# ML estimates for real and hypothetical materials (not first-principles results)

triclinic RbNaMoH₂₈C₃₄S₆ (space group P1̄, no. 2) by ML-r2SCAN+rVV10 => hole mass (along c) 5 m_e
rhombohedral GaSn₄Sb₃O₁₃ (space group R3m, no. 160) by ML-r2SCAN meta-GGA => hole mass (along c) 5 m_e
orthorhombic HgAgMnCaF₈ (space group Cmm2, no. 35) by ML-r2SCAN meta-GGA => hole mass (along c) 7 m_e
orthorhombic HgRa₂As₂ (space group Cmc2₁, no. 36) by ML-r2SCAN+rVV10 => hole mass (along c) 0.7 m_e
orthorhombic MoI₂F₂ (space group Immm, no. 71) by ML-r2SCAN+rVV10 => hole mass (along c) 3 m_e
rhombohedral KAgF₂ (space group R3̄m, no. 166) by ML-r2SCAN meta-GGA => hole mass (along c) 9 m_e
tetragonal ordered Cd₀.₅Zn₀.₅Cl₂ (space group I4₁/a, no. 88) by ML-r2SCAN meta-GGA => hole mass (along c) 5 m_e
orthorhombic PbNa₂O₂ (space group Ibam, no. 72) by ML-r2SCAN meta-GGA => hole mass (along c) 1.1 m_e
tetragonal ZnAcLiSrO₆ (space group I4/mmm, no. 139) by ML-r2SCAN+U => hole mass (along c) 2.2 m_e
triclinic ZnB₁₂C₂ (space group P1̄, no. 2) by ML-r2SCAN meta-GGA => hole mass (along c) 0.7 m_e
orthorhombic CrBeCsSe₃ (space group Cmcm, no. 63) by ML-r2SCAN+rVV10 => hole mass (along c) 1.4 m_e
tetragonal USc₂O₆ (space group P4₂/mnm, no. 136) by ML-r2SCAN meta-GGA => hole mass (along c) 2.6 m_e
Sr6MnN5 (space group P63/mcm) by ML-r2SCAN meta-GGA => hole mass (along c) 15 m_e
monoclinic Hg₃Co₄CdSe₈ (space group Pm, no. 6) by ML-r2SCAN meta-GGA => hole mass (along c) 2.7 m_e
tetragonal IrCoSbI₆ (space group P4₂nm, no. 102) by ML-r2SCAN+U => hole mass (along c) 1.9 m_e
Bi3SbTeSe3S4 (space group Cm) by ML-r2SCAN meta-GGA => hole mass (along c) 0.6 m_e